Properties predicted by machine learning for real and hypothetical materials:

We ran ML-r²SCAN on Ti8CuAl2 (space group Immm, No. 71) and found that its cohesive energy E_c including the spin-orbit interaction is 4.5 eV atom⁻¹. We ran ML-r²SCAN on Sc31Fe7Ge5C14Cl7 (space group P-6m2, No. 187) and found that its cohesive energy E_c including the spin-orbit interaction is 5.4 eV atom⁻¹. We ran ML-r²SCAN on Ti3BiC (space group Cmcm, No. 63) and found that its cohesive energy E_c including the spin-orbit interaction is 5.2 eV atom⁻¹. We ran ML-r2SCAN+rVV10 on Hf8AsP3Te3 (space group R-3m, No. 166) and found that its cohesive energy E_c including the spin-orbit interaction is 5.8 eV atom⁻¹. When Zr4PtGa (space group I422, No. 97) is calculated with ML-r²SCAN, the cohesive energy E_c including the spin-orbit interaction is 5.7 eV atom⁻¹. When K3Mg2F7 (space group I4/mmm, No. 139) is calculated with ML-r²SCAN, the cohesive energy E_c including the spin-orbit interaction is 4.5 eV atom⁻¹. When MgZn6BiSbO9 (space group P3) is calculated with ML-r²SCAN, the cohesive energy E_c including the spin-orbit interaction is 3.8 eV atom⁻¹. We ran ML-r²SCAN on HfRhAlZn (space group I-4m2, No. 119) and found that its cohesive energy E_c including the spin-orbit interaction is 4.7 eV atom⁻¹. We ran ML-r2SCAN+rVV10 on AgAuS2 (space group C2/m, No. 12) and found that its cohesive energy E_c including the spin-orbit interaction is 3.4 eV atom⁻¹. We ran ML-r²SCAN on PdRh2Te6 (space group C2/m, No. 12) and found that its cohesive energy E_c including the spin-orbit interaction is 3.4 eV atom⁻¹. We ran ML-r2SCAN+rVV10 on HgSn3S4 (space group Pm, No. 6) and found that its cohesive energy E_c including the spin-orbit interaction is 3.2 eV atom⁻¹. We ran ML-r2SCAN+rVV10 on Cs2AuO2 (space group I4/mmm) and found that its cohesive energy E_c including the spin-orbit interaction is 3.3 eV atom⁻¹. We ran ML-r²SCAN on BaNa6Mg2NiH12 (space group P21, No. 4) and found that its cohesive energy E_c including the spin-orbit interaction is 2.4 eV atom⁻¹. When YWN3 (space group R3c, No. 161) is calculated with ML-r²SCAN, the cohesive energy E_c including the spin-orbit interaction is 6.4 eV atom⁻¹. When Zn2YTeO6 (space group C2/c, No. 15) is calculated with ML-r²SCAN, the cohesive energy E_c including the spin-orbit interaction is 4.5 eV atom⁻¹. When SrLa2Pr15Pt12 (space group C2/m, No. 12) is calculated with ML-r²SCAN, the cohesive energy E_c including the spin-orbit interaction is 5.3 eV atom⁻¹.